Predictions of a model fitted to DFT for known or invented materials (not first-principles results)

[ML-r2SCAN + spin-orbit coupling] NaLi3Rh4Se8 (Pc): VB spin splitting = 8.69 meV
[ML-r2SCAN + spin-orbit coupling] MgCdSi2As4 (I-4): VB spin splitting = 3.74 meV
[ML-r2SCAN + spin-orbit coupling] LiGaBr₃ (R3, #146): VB spin splitting = 8.40 meV
[ML-r2SCAN + spin-orbit coupling] AgInTeS (I2₁2₁2₁, #24): VB spin splitting = 3.67 meV
[ML-r2SCAN + spin-orbit coupling] Li₃B₆O₁₀I (Pnma, #62): VB spin splitting = 0.00 meV
[ML-r2SCAN + spin-orbit coupling] Ag₃ScLa₂O₆ (P3̄m1, #164): VB spin splitting = 0.00 meV
[ML-r2SCAN + spin-orbit coupling] Ag₂Zn₃P₁₀ (R3m, #160): VB spin splitting = 0.19 meV
[ML-r2SCAN + spin-orbit coupling] Tl(SO4)F (P-1): VB spin splitting = 0.00 meV
[ML-r2SCAN + spin-orbit coupling] CaMgF₆ (R3̄m, #166): VB spin splitting = 0.00 meV
[ML-r2SCAN + spin-orbit coupling] Na9Li6Lu2Bi5O24 (Cmm2): VB spin splitting = 0.02 meV
[ML-r2SCAN + spin-orbit coupling] Cs3P2H9 (P63/mmc): VB spin splitting = 0.00 meV
[ML-r2SCAN + spin-orbit coupling] CaS₂ (C2/c, #15): VB spin splitting = 0.00 meV
[ML-r2SCAN + spin-orbit coupling] C12H9BrN4OS (P-1): VB spin splitting = 0.00 meV
[ML-r2SCAN + spin-orbit coupling] CaIn₂Te₂Se₂ (C2, #5): VB spin splitting = 12.87 meV
[ML-r2SCAN + spin-orbit coupling] Au₃VTe₄ (P4̄3m, #215): VB spin splitting = 1.39 meV
[ML-r2SCAN + spin-orbit coupling] Rb₂Pt(OH)₆ (P3̄, #147): VB spin splitting = 0.00 meV
[ML-r2SCAN + spin-orbit coupling] CaYSiI2Br3 (P-1): VB spin splitting = 0.00 meV
[ML-r2SCAN + spin-orbit coupling] LiCaCoPH₃ (P1̄, #2): VB spin splitting = 0.00 meV
[ML-r2SCAN + spin-orbit coupling] Li2Ca5AlSb5 (Amm2): VB spin splitting = 1.39 meV
[ML-r2SCAN + spin-orbit coupling] Ag₄Ga₃Ge₃O₁₂I (P4̄3n, #218): VB spin splitting = 0.01 meV
[ML-r2SCAN + spin-orbit coupling] La₃Ag₃ZrSe₈ (R3̄m, #166): VB spin splitting = 0.00 meV
[ML-r2SCAN + spin-orbit coupling] Tl₅PoTeBr (Cmcm, #63): VB spin splitting = 0.00 meV
[ML-r2SCAN + spin-orbit coupling] C₁₂H₈N₆O₂Se (C2/c, #15): VB spin splitting = 0.00 meV
[ML-r2SCAN + spin-orbit coupling] AcClF₂ (Cmcm, #63): VB spin splitting = 0.00 meV
[ML-r2SCAN + spin-orbit coupling] CsK₂ScV₂O₈ (P3̄m1, #164): VB spin splitting = 0.00 meV
[ML-r2SCAN + spin-orbit coupling] Re2Ag3ClO12 (Cmmm): VB spin splitting = 0.00 meV
[ML-r2SCAN + spin-orbit coupling] CaScBO₄ (P2₁, #4): VB spin splitting = 0.01 meV
[ML-r2SCAN + spin-orbit coupling] BaAg₂HfSe₄ (I222, #23): VB spin splitting = 0.00 meV
[ML-r2SCAN + spin-orbit coupling] PaSbTe4 (C2/m): VB spin splitting = 0.00 meV
[ML-r2SCAN + spin-orbit coupling] Au₇P₁₀Cl (P6̄2m, #189): VB spin splitting = 0.26 meV
[ML-r2SCAN + spin-orbit coupling] MgZnAg₁₀Cl₆F₈ (P2₁, #4): VB spin splitting = 6.39 meV
[ML-r2SCAN + spin-orbit coupling] Cs2SnCl6 (Fm-3m): VB spin splitting = 0.00 meV